Estimated by a model fitted to DFT

β-W (100) on a cubic HfB<sub>12</sub> (110) substrate by ML-r²SCAN+rVV10 → work of separation 6.06 J/m²